Machine-learning estimates, not calculations

Compound & Method & Remark & W$_{sep}$ [J/m²] \\
\hline
film of CdAs$_{2}$O$_{6}$ (10$\bar{1}$1) on BiNbO$_{4}$ (110) & surrogate r2SCAN+rVV10 & - & 1.3 \\
film of FeRh (100) on CuAu (101) & surrogate r2SCAN+rVV10 & - & 3.4 \\
film of cubic ZnS (100) on AgAuF$_{4}$ (100) & surrogate r2SCAN+rVV10 & - & 0.7 \\
film of Ti$_{5}$Al$_{2}$C$_{3}$ (0001) on B$_{6}$P (01$\bar{1}$2) & surrogate r2SCAN+rVV10 & this method failed a lab check: work of separation & 5.3 \\
Sr (111)/MoB (110) & surrogate r2SCAN+rVV10 & this method has passed no lab check, and failed one on pairs that react & 2.1 \\
film of Zn$_{2}$SnO$_{4}$ (001) [spinel (100)] on Ca$_{2}$SnO$_{4}$ (010) & surrogate r2SCAN+rVV10 & - & 3 \\
film of TiAl$_{3}$ (001) on Nb$_{5}$Se$_{4}$ (110) & surrogate r2SCAN+rVV10 & - & 2 \\
film of NbRu (101) on MgB$_{2}$ (0001) & surrogate r2SCAN+rVV10 & - & 5.5 \\
film of Ca$_{3}$Ti$_{2}$O$_{7}$ (100) on KMgH$_{3}$ (100) & surrogate r2SCAN+rVV10 & - & 0.5 \\
Au(111) on Nb2O5(110) (B-type pentoxide structure) & surrogate r2SCAN+rVV10 & this method failed a lab check: a work of adhesion's change between two substrates & 0.7 \\
film of IrO$_{2}$ (100) on BeO$_{2}$H$_{2}$ (001) & surrogate r2SCAN+rVV10 & this method failed a lab check: work of separation & 2.1 \\
film of Nb$_{4}$O$_{5}$ (100) on CuGaS$_{2}$ (101) & surrogate r2SCAN+rVV10 & this method failed a lab check: work of separation & 2.2 \\
P63/mmc Lu(10-10) on I4/mmm Ca4Sb2O(001) & surrogate r2SCAN+rVV10 & this method failed a lab check: work of separation & 1.2 \\
film of V$_{2}$AlC (10$\bar{1}$0) on Cr$_{3}$C$_{2}$ (101) & surrogate r2SCAN+rVV10 & - & 4.6 \\
film of RuO$_{2}$ (100) on YPt$_{3}$ (100) & surrogate r2SCAN+rVV10 & - & 2.6 \\
film of AlB2-type YSi$_{2}$ (10$\bar{1}$1) on Ir$_{4}$Si$_{5}$ (100) & surrogate r2SCAN+rVV10 & - & 2 \\